Learned estimates of DFT results for real and hypothetical materials.

With ML-DFT (r2SCAN), we obtain for Cs3Ta(O2)4 (I-42m) (remark: without LO-TO splitting) a highest Γ-point phonon frequency of 933 cm-1.

With ML-HSE06+D3, we obtain for AcOSe (Cmce) (remark: without LO-TO splitting) a highest Γ-point phonon frequency of 473 cm-1.